ML estimates for possibly hypothetical materials (not first-principles results).

formula, symmetry, theory, result
BiTa₂₆BSi₂₆, P3̄m1, ML-DFT (r2SCAN), modulus of rigidity (G) 109 GPa
SbSi₃₁O₆₄, C2, ML-r2SCAN0, estimated bandgap energy 3.6 eV